Surrogate-model predictions

Cs$_2$PbCl$_6$(100) [Fm$\bar{3}$m] deposited on AlN(11$\bar{2}$0) [P6$_3$mc]; ML-predicted r²SCAN+rVV10; work of separation per unit area 0.38 J/m2
Nb$_3$Pt(110) [Pm$\bar{3}$n] deposited on FeAl$_6$(100) [Cmcm]; ML-predicted r²SCAN+rVV10; work of separation per unit area 4.3 J/m2
TaNi$_3$(010) [Pmmn] deposited on Cu$_2$HgSiTe$_4$(001) [I$\bar{4}$2m]; ML-predicted r²SCAN+rVV10 (remark: this method failed a lab check: work of separation); work of separation per unit area 2.85 J/m2
TiTc(100) [Pm$\bar{3}$m] deposited on NbN(100) [Fm$\bar{3}$m]; ML-predicted r²SCAN+rVV10; work of separation per unit area 6.21 J/m2
WTe$_2$(001) [Pmn2$_1$] deposited on TiPtGe(110) [F$\bar{4}$3m]; ML-predicted r²SCAN+rVV10 (remark: this method failed a lab check: work of separation); work of separation per unit area 0.92 J/m2
P213 CoSi(100) on P63/mmc Ti2AlC(0001); ML-predicted r²SCAN+rVV10; work of separation per unit area 4.57 J/m2
BaBiO$_3$(10$\bar{1}$) [C2/m] deposited on B$_6$P(10$\bar{1}$1) [R$\bar{3}$m]; ML-predicted r²SCAN+rVV10; work of separation per unit area 3.65 J/m2
NaI(100) [Fm$\bar{3}$m] deposited on BaZnOS(010) [Cmcm]; ML-predicted r²SCAN+rVV10; work of separation per unit area 0.3 J/m2
SrTiN$_2$(001) [P4/nmm] deposited on NaMgF$_3$(001) [Pnma]; ML-predicted r²SCAN+rVV10; work of separation per unit area 0.57 J/m2
HoRh(111) [Pm$\bar{3}$m] deposited on Pt$_3$Ge(101) [I4/mcm]; ML-predicted r²SCAN+rVV10; work of separation per unit area 3.55 J/m2
FeCo(110) [Pm$\bar{3}$m] deposited on MgWO$_4$(010) [P2/c]; ML-predicted r²SCAN+rVV10 (remark: this method failed a lab check: work of separation); work of separation per unit area 0.96 J/m2
SrZnF$_4$(001) [I4$_1$/a] deposited on Bi$_2$OS$_2$(001) [P4/nmm]; ML-predicted r²SCAN+rVV10; work of separation per unit area 0.64 J/m2
P63/m Nb3Te4(10-10) on R-3m GaGeTe(0001); ML-predicted r²SCAN+rVV10 (remark: this method failed a lab check: work of separation); work of separation per unit area 0.52 J/m2
Fd-3m LaRh2(110) on Fm-3m ScS(100); ML-predicted r²SCAN+rVV10; work of separation per unit area 2.35 J/m2
Fd-3m MgCu2(110) on Fm-3m Rh(100); ML-predicted r²SCAN+rVV10; work of separation per unit area 3.98 J/m2
ZrIr$_3$(100) [Pm$\bar{3}$m] deposited on BaH$_2$(001) [Pnma]; ML-predicted r²SCAN+rVV10 (remark: this method failed a lab check: work of separation); work of separation per unit area 2.43 J/m2